* Sr$_2$LaNbInCo$_3$O$_{12}$ in P2$_1$, no. 4: ML-r2SCAN shifted to the HSE06 gap real part of the complex refractive index at 589 nm 2.5